Estimates from a network trained on simulations for real and hypothetical materials (not first-principles results)

Task: estimate the ML-r2SCAN+rVV10 result for titanium germanium tantalum oxide glass (Ti$_{0.73}$Ge$_{0.2}$Ta$_{0.07}$O$_{2.035}$) (remark: a learned potential made the glass).
Answer: density 4.30 g/cm³

Task: estimate the ML-DFT-r2SCAN result for a film of Sc$_{5}$Sn$_{3}$ on 3C-SiC(110).
Answer: interface energy 1.58 J/m²

Task: estimate the ML-DFT-r2SCAN result for NaAlSi$_{7}$P$_{2}$ (space group #11) (temperature: 300).
Answer: mean lattice thermal conductivity with one isotope of each element at 300 K by the Boltzmann equation in r2SCAN 9.0 W/(m K)

Task: estimate the ML-HSE06 + SOC result for the InAlP (In content 25%)/Ge interface grown on InP(001) (remark: this method failed a lab check).
Answer: hole barrier from the first layer into the second -1.23 eV

Q: What does ML-RPBE give for the (11$\bar{2}$9) surface plane of Sc$_{5}$Tl$_{2}$B$_{8}$ (scandium thallium boride) (space group #166)?
A: The adsorption energy of H by RPBE is -0.87 eV.

Q: What does ML-DFT-r2SCAN give for the TeMnO$_{5}$(100) surface (space group #62)?
A: The surface energy is 0.91 J/m2.

Task: estimate the ML-DFT-r2SCAN result for Ba6Li3ZrFeN7 (space group I-4).
Answer: shear modulus 24.4 GPa

Task: estimate the ML-DFT-r2SCAN result for La2Sb on InGaP2(001).
Answer: interface energy -1.48 J/m²